LaMg₁₄Pt (space group Im-3) by ML-r2SCAN meta-GGA → predicted E_gap 0.00 eV
melt-quenched amorphous La₂O₃-SiO₂-HfO₂ (32.1 mol% HfO₂ and 28.2 mol% La₂O₃, balance SiO₂) by ML-r²SCAN+rVV10 (remark: a learned potential made the glass) → E 88 GPa
amorphous Ge46As14Sb8Te32 by ML-r²SCAN+rVV10 (remark: a learned potential made the glass) → ΔE_form 0.10 eV per atom
Y5Ge3 on 3C-SiC(110) by ML-r²SCAN with HSE06 band edges (remark: this method failed a lab check) → Schottky barrier to the conduction band 0.58 eV
Sr3AlSbO7 (space group I4mm) by ML-r2SCAN meta-GGA → effective mass (holes) 1.35 m0
Sr₆O (space group R-3) by ML-r2SCAN meta-GGA → formation energy from the elements -0.76 eV per atom
amorphous W53Y12Pd19Al16 by ML-r2SCAN meta-GGA (remark: a learned potential made the glass) → density 12.61 g cm⁻³
VO₂H (space group Cc), temperature: 300 K by ML-r2SCAN meta-GGA → isotopically pure lattice thermal conductivity 17.3 W/m-K
melt-quenched amorphous Ta₂O₅-Nb₂O₅-La₂O₃ (19 mol% Nb₂O₅ and 6 mol% La₂O₃, balance Ta₂O₅) by ML-r²SCAN+rVV10 (remark: a learned potential made the glass) → density 6.79 g cm⁻³
melt-quenched amorphous GeO₂-Bi₂O₃-ZrO₂-SnO₂ (25.8 mol% ZrO₂, 20.2 mol% SnO₂ and 12.4 mol% Bi₂O₃, balance GeO₂) by ML-r²SCAN+rVV10 (remark: a learned potential made the glass) → ΔE_form -2.13 eV per atom
Hf₃Sr/ZrO₂ stack, with 4.5 O/nm² at the interface by ML-r2SCAN meta-GGA (remark: a learned potential made the glass) → unrelaxed work of adhesion 3.62 J m⁻²
K₅CuAs₂ (space group P6₃/mmc) by ML-r²SCAN+rVV10 → effective mass (holes) 3.8 m0